Neither calculated nor measured, every value below is a machine-learned model's estimate of what the named method would find. Some random noise has been added.

Entry for substitutional Sn on the Si site sitting between the HfSi film and the SiGe(001) surface (remark: an idealized interface): ML-r2SCAN interface segregation energy (lowest-energy interface site minus semiconductor bulk site) = about 0.1 eV.
In this work, the interfacial dopant segregation energy for an interstitial C atom at the plane of contact between Lu and Si(111) (remark: an idealized interface) at the ML-r2SCAN level is -3.14 eV.
According to ML-r2SCAN, the minimum segregation energy (interface minus semiconductor interior, at the most favourable site) for one Li atom in an interstitial position at the interface of Si(001) with an overlayer of amorphous Si0.9Ge0.1O2 (remark: an idealized interface; a learned potential made the glass) equals -3.2 eV.
Note that the ML-r2SCAN interface segregation energy (referenced to the dopant inside the semiconductor, negative if the best interface site attracts it) for the Zn_Si substitutional defect at the interface that Si(111) forms with Zr (hcp) (remark: an idealized interface) is -2.2 eV.
Going by ML-r2SCAN, the minimum segregation energy (interface minus semiconductor interior, at the most favourable site) for one O atom in an interstitial position at the Si(110) face beneath a layer of HfN (remark: an idealized interface) should be -1.04 eV.
The ML-r2SCAN solute segregation energy (energy with the dopant at its preferred interface site less that with it in the semiconductor) for interstitial Li at the buried interface of HfGe-covered Si(001) (remark: an idealized interface) is -1.22 eV.
The interface segregation energy obtained with ML-r2SCAN for the Se-on-Si substitution at the Ti/Si(001) interface (remark: an idealized interface) is -2.38 eV.
The dopant segregation energy (positive if the dopant prefers the semiconductor interior to every interface site) obtained with ML-r2SCAN for an extra Cr atom between lattice sites where TiAl2 (relaxed from COD 1528043) meets Si(001) (remark: an idealized interface) is -2.3 eV.
Checked the ML-r2SCAN bulk-to-interface transfer energy (dopant energy at the best interface site minus that in the semiconductor) for interstitial H at the buried interface of Ca5Ge3-covered Ge(001) (remark: an idealized interface) and got -1.2 eV.
If ML-r2SCAN is used for In on a host lattice site at the boundary between Si(001) and a film of Er (hcp) (remark: an idealized interface), the resulting dopant segregation energy (best interface site relative to the semiconductor interior, negative if the interface is preferred) is -1.6 eV.
If ML-r2SCAN is used for an interface between Li (bcc) and Si(001) containing a substitutional Sn atom (remark: an idealized interface), the resulting bulk-to-interface transfer energy (dopant energy at the best interface site minus that in the semiconductor) is about -1.5 eV.
Method: ML-r2SCAN; property: segregation energy per dopant atom; structure: interstitial Zn at the buried interface of amorphous Lu2O3-covered Ge(001) (remark: an idealized interface; a learned potential made the glass); value: -1.8 eV.
The ML-r2SCAN functional places the solute segregation energy (energy with the dopant at its preferred interface site less that with it in the semiconductor) for one C atom in an interstitial position at the interface of Si(111) with an overlayer of Rh2Si (Co2Si type) (remark: an idealized interface) at -1.8 eV.
Our ML-r2SCAN estimate of the dopant segregation energy (best interface site relative to the semiconductor interior, negative if the interface is preferred) for YRh (relaxed from COD 2310893) on Si(001) with the Zn-on-Si substitution at the interface (remark: an idealized interface) is -1.96 eV.
The ML-r2SCAN functional places the bulk-to-interface segregation energy for substitutional Se on the Si site at the plane of contact between Ni2Ge and Si(110) (remark: an idealized interface) at -1.9 eV.
As for substitutional P on the Si site in the interfacial region of RhGe (MnP type)/Si(001) (remark: an idealized interface), the segregation energy (negative when the best interface site is more stable than a site inside the semiconductor) with ML-r2SCAN comes out at about -0.5 eV.
Checked the ML-r2SCAN interface segregation energy (lowest-energy interface site minus semiconductor bulk site) for an extra Zr atom between lattice sites at the interface of Ge(001) with an overlayer of PdSi (remark: an idealized interface) and got -2.7 eV.
Within the ML-r2SCAN approximation, the segregation energy (negative when the best interface site is more stable than a site inside the semiconductor) for Bi substituting for Si at the interface between Rh2Si and Si(110) (remark: an idealized interface) takes the value -0.7 eV.
